Estimates from a network trained on simulations for real and hypothetical materials

We ran ML-r2SCAN, quasi-harmonic to first order on GeSO in P21/c, monoclinic and found that its mean linear thermal expansion at 300 K by r2SCAN is 16.3 10⁻⁶/K.
We ran ML-r2SCAN+U on Cs6Cu9Ge2MoO18 in I-42m and found that its bulk modulus is 51.4 GPa.
We ran ML-r2SCAN with HSE06 band edges on an As_O center in Na2CaSnO4 in I-42m, tetragonal (in the growth environment that most promotes this defect) (remark: further charges may be stable) and found that its formation energy with Fermi level in mid gap is 3.21 eV.
We ran ML-DFT (r2SCAN) on FeSnP14 in Pnma, orthorhombic and found that its bulk modulus is 37.8 GPa.